Estimated by a model fitted to DFT

At the ML-estimated r2SCAN+rVV10 level, HoRh(110) (Pm$\bar{3}$m) on YH$_{2}$(110) (Fm$\bar{3}$m) shows an ideal work of separation of 1.91 J/m2. According to ML-estimated r2SCAN+rVV10, Fm-3m YB12(110) on F-43m SiC(110) (remark: this method failed a lab check: work of separation) has an ideal work of separation of 4.48 J/m2. At the ML-estimated r2SCAN+rVV10 level, V$_{2}$C(110) (Pbcn) on NbSe$_{2}$(0001) (P6$_{3}$/mmc) shows an ideal work of separation of 2.79 J/m2. According to ML-estimated r2SCAN+rVV10, P21/c Co2Al9(001) on P-4m2 InGaSb2(001) [zincblende (100)] (remark: this method failed a lab check: work of separation) has an ideal work of separation of 1.76 J/m2.